Machine-learning estimates, not calculations

compound	space group	case	theory	remark	result
monoclinic HfO2	-	complex of an arsenic dopant on an oxygen site and an aluminum dopant on a hafnium site (As_{O}–Al_{Hf})	ML-HSE06	-	E_bind (energy cost of separating the pair) for neutral pair from neutral constituents 3.32 eV
4H-SiC	-	complex of a phosphorus dopant on a silicon site and a calcium dopant on a carbon site (P_{Si}–Ca_{C})	ML-predicted HSE06	shallow levels aren't counted	transition level ε(0/1−) measured down from the CBM 1.39 eV
θ-Al2O3	C2/m, #12	carbon–vacancy pair moving on the oxygen sublattice, charge state +2	estimated r²SCAN	-	migration barrier 2.83 eV